These calculated values have been blurred a little, so none is exact

crystal	symmetry	system	functional	remark	result
β-Si3N4	-	complex of germanium in place of one silicon atom and a missing silicon atom	approximate HSE06	Ge_Si–v_Si(-4) may not be converged; Ge_Si–v_Si can rearrange into a lower defect; v_Si(-4) may not be converged; v_Si can rearrange into a lower defect	binding energy with the Fermi level at the conduction band's bottom -2.12 eV
wurtzite GaN	-	Mn on Ga's site next to Zn on Ga's site	approximate HSE06	-	fixed-charge binding energy for Mn_Ga(+1) + Zn_Ga(-1) → Mn_Ga–Zn_Ga(0) 0.68 eV
zinc-blende GaP	-	nearest-neighbor pair of a missing P atom and O at a P site	approximate HSE06	O_P–v_P(-2) can rearrange into a lower defect; O_P–v_P can rearrange into a lower defect; v_P can rearrange into a lower defect	binding energy (positive if they attract) (O_P(-1) + v_P(-1) → O_P–v_P(-2)) 0.86 eV
monoclinic HfO2	-	S on O's site next to interstitial Li	approximate HSE06	a level of S_O–Li_i may be missing	energy released by the reaction S_O(0) + Li_i(+1) → S_O–Li_i(+1) 0.32 eV
HfZrO4	Pc	nearest-neighbour pair of the Ga_Hf substitutional defect and Al at a site normally held by Hf, an ordered alloy	approximate HSE06	the host may rearrange around Al_Hf–Ga_Hf(0)	binding energy with pair and constituents neutral 1.9 eV
corundum (Al2O3)	-	nearest-neighbor pair of silicon replacing an aluminum atom and germanium substituting for aluminum	approximate HSE06	-	charge-neutral pair binding energy 3.03 eV
orthorhombic Si2N2O	-	vacancy of O next to a vacancy of Si	approximate HSE06	the host may rearrange around v_O–v_Si(+2); a lower state of v_O–v_Si(+2) may be missing; a lower state of v_Si(+1) may be missing; v_Si can rearrange into a lower defect	complex binding energy with E_F at the valence band's top 3.13 eV
diamond cubic Si	-	Sb_Si-Te_Si pair	approximate HSE06	-	binding energy for Sb_Si(+1) + Te_Si(0) → Sb_Si–Te_Si(+1) 0.62 eV
2H-WSe2	P63/mmc	N on Se's site next to Nb on W's site	approximate HSE06	-	binding energy evaluated at the valence band's top 0.77 eV
wurtzite AlN	P63mc	complex of substitutional O on the N sublattice and Si substituting for Al	approximate HSE06	-	binding energy with pair and constituents neutral 1.88 eV
germanium	-	Bi_Ge-C_Ge complex	approximate HSE06	-	fixed-charge binding energy (q = -1) 0.71 eV
beta-Ga2O3	-	nearest-neighbour pair of one Zn atom in place of a host Ga atom and one Sn atom in place of a host Ga atom	approximate HSE06	-	binding energy of the complex formed via Sn_Ga(+1) + Zn_Ga(+1) → Sn_Ga–Zn_Ga(+2) -0.08 eV
antiferrodistortive SrTiO3	-	nearest-neighbor pair of a vacant O site and F at an O site	approximate HSE06	sensitive to the host's soft mode; the perfect host can distort, which the reference lacks	binding energy associated with F_O(+1) + v_O(+2) → F_O–v_O(+3) -0.52 eV
InGaZnO4	P2/m	N_O-Si_Ga pair, an ordered alloy	approximate HSE06	-	charge-conserving binding energy for N_O(0) + Si_Ga(+1) → N_O–Si_Ga(+1) -0.13 eV
bixbyite In2O3	-	Mg_In-Mg_In complex	approximate HSE06	-	pair binding energy at total charge 0 1.45 eV
rutile TiO2	-	extra H atom between lattice sites directly beside an interstitial H atom	approximate HSE06	sensitive to the host's soft mode	pair binding energy (H_i(+1) + H_i(+1) → H_i–H_i(+2)) -0.12 eV
MgO	Fm-3m	nearest-neighbor pair of a H_i interstitial and a nitrogen atom occupying an oxygen site	approximate HSE06	-	binding energy for N_O(0) + H_i(+1) → N_O–H_i(+1) 0.45 eV
HfSiO4	I41/amd	Ti replacing a Hf atom paired with a H atom at an interstitial site	approximate HSE06	-	binding energy for Ti_Hf(-2) + H_i(-1) → Ti_Hf–H_i(-3) -0.55 eV
zinc-blende ZnTe	-	Al on Zn's site next to P on Te's site	approximate HSE06	-	binding energy (positive if they attract) (Al_Zn(+1) + P_Te(-1) → Al_Zn–P_Te(0)) 0.35 eV
BN	F-43m	1NN complex of Mg occupying one B site with Mg occupying one B site	approximate HSE06	-	binding energy with the Fermi level at the conduction band's bottom -0.68 eV
hexagonal La2O3	P-3m1	Si occupying one La site with one O atom in an interstitial position as its nearest neighbour	approximate HSE06	the host may rearrange around O_i(+2)	binding energy (attraction positive) for Si_La(+1) + O_i(+2) → Si_La–O_i(+3) -0.39 eV
quartz-type GeO2	-	vacancy of O next to interstitial H	approximate HSE06	the host may rearrange around H_i(-1)	fixed-charge binding energy (q = -1) 0.3 eV
4H-SiC	P63mc	single Ga atom replacing Si with a vacant C site as its nearest neighbour	approximate HSE06	-	reaction energy gain for Ga_Si(-1) + v_C(0) → Ga_Si–v_C(-1) 1.14 eV
zinc-blende GaAs	-	Si on the As sublattice directly beside one S atom in place of a host As atom	approximate HSE06	-	binding energy (Fermi level at mid-gap) 0.54 eV
cubic Y2O3	Ia-3	substitutional Zr on the Y site paired with H at an interstitial site at nearest-neighbour distance	approximate HSE06	-	binding energy for E_F pinned at the conduction band's bottom 0 eV
α-quartz SiO2	-	complex of sulfur substituting for oxygen and a F_i interstitial	approximate HSE06	F_i can rearrange into a lower defect	binding energy, neutral complex from neutral partners 1.33 eV
cubic Sc2O3	Ia-3	Si-on-Sc substitution adjacent to a single Si atom replacing Sc	approximate HSE06	-	energy released by the reaction Si_Sc(-1) + Si_Sc(+1) → Si_Sc–Si_Sc(0) 0.55 eV
zinc-blende InP	-	nearest-neighbor pair of a Sn atom occupying an In site and a Sn atom occupying an In site	approximate HSE06	-	binding energy of the neutral pair -0.17 eV
zircon (ZrSiO4)	-	La on Zr's site next to La on Zr's site	approximate HSE06	-	binding energy when E_F lies at the host's own trapped electron's level -0.42 eV
diamond (C)	-	one Al atom in place of a host C atom directly beside a single Al atom replacing C	approximate HSE06	-	binding energy (attraction positive) for Al_C(-1) + Al_C(0) → Al_C–Al_C(-1) 0.08 eV
zinc-blende AlAs	F-43m	nearest-neighbour configuration of Si substituting for Al and the H interstitial	approximate HSE06	-	binding energy (positive if they attract) (between neutral defects) 1.78 eV
fluorite CaF2	-	O occupying one F site directly beside a single H interstitial	approximate HSE06	-	binding energy for O_F(0) + H_i(+1) → O_F–H_i(+1) 0.28 eV